{"compound": "tetragonal Mg4W", "space_group": "No. 87", "system": "(2 1 0)-oriented surface", "method": "ML-DFT-PBEsol", "γ_surf [J/m^2]": 1.0}